Machine-learning estimates, not calculations

Task: estimate the ML-estimated r²SCAN+rVV10 result for a CaCu5-type ThIr₅(0001)/cubic TaIr₃(111) stack.
Answer: ideal work of separation (W_sep) 5.8 J m⁻²

Q: What does ML-estimated r²SCAN+rVV10 give for Mo(110) on MoB2(10−14) (rhombohedral MoB2 structure) (remark: this method has passed no lab check, and failed one on pairs that react)?
A: The separation work is 4.39 J m⁻².

Task: estimate the ML-estimated r²SCAN+rVV10 result for P6322 Ni3N(11-21) on Fm-3m CaF2(111) (remark: this method failed a lab check: work of separation).
Answer: ideal work of separation (W_sep) 0.54 J m⁻²

Q: What does ML-estimated r²SCAN+rVV10 give for a rhombohedral Ca₂PI(101̄4)/cubic LuNiSb(100) stack?
A: The ideal work of separation (W_sep) is 1.68 J m⁻².

Task: estimate the ML-estimated r²SCAN+rVV10 result for a D03 Fe₃Si(110)/rhombohedral KLuS₂(0001) stack (remark: this method failed a lab check: work of separation).
Answer: ideal work of separation (W_sep) 0.33 J m⁻²

Q: What does ML-estimated r²SCAN+rVV10 give for a hexagonal MnBi(101̄0)/cubic Rb₂PbCl₆(110) stack (remark: this method failed a lab check: work of separation)?
A: The ideal work of separation (W_sep) is 1.15 J m⁻².

Q: What does ML-estimated r²SCAN+rVV10 give for an orthorhombic Ti₃B₄(001)/orthorhombic Hf₃AlN(010) stack?
A: The ideal work of separation (W_sep) is 3.99 J m⁻².

Task: estimate the ML-estimated r²SCAN+rVV10 result for a delafossite PtCoO₂(112̄0)/tetragonal MgF₂(100) stack (remark: this method failed a lab check: work of separation).
Answer: ideal work of separation (W_sep) 1.03 J m⁻²

Q: What does ML-estimated r²SCAN+rVV10 give for an orthorhombic BaPd(010)/tetragonal BaTiO₃(100) stack (remark: this method failed a lab check: work of separation)?
A: The ideal work of separation (W_sep) is 1.23 J m⁻².

Task: estimate the ML-estimated r²SCAN+rVV10 result for a body-centered tetragonal In(001)/tetragonal NbP(101) stack.
Answer: ideal work of separation (W_sep) 2 J m⁻²

Q: What does ML-estimated r²SCAN+rVV10 give for a fcc Au(100)/cubic LaSn₃(100) stack?
A: The ideal work of separation (W_sep) is 2.29 J m⁻².

Q: What does ML-estimated r²SCAN+rVV10 give for a rock-salt NdSb(100)/cubic LaNi₂(111) stack?
A: The ideal work of separation (W_sep) is 1.5 J m⁻².

Task: estimate the ML-estimated r²SCAN+rVV10 result for Pnma Pt2Ge3(100) on P63/mmc MnBi(10-10).
Answer: ideal work of separation (W_sep) 1.89 J m⁻²

Task: estimate the ML-estimated r²SCAN+rVV10 result for a hexagonal Nd(0001)/cubic Nb₃Sn(100) stack.
Answer: ideal work of separation (W_sep) 2.77 J m⁻²

Task: estimate the ML-estimated r²SCAN+rVV10 result for Fm-3m SrF2(110) on Fm-3m K2PtCl6(110).
Answer: ideal work of separation (W_sep) 0.2 J m⁻²

Q: What does ML-estimated r²SCAN+rVV10 give for an orthorhombic Ag₃Sn(001)/orthorhombic CaTi₂O₄(001) stack?
A: The ideal work of separation (W_sep) is 1.53 J m⁻².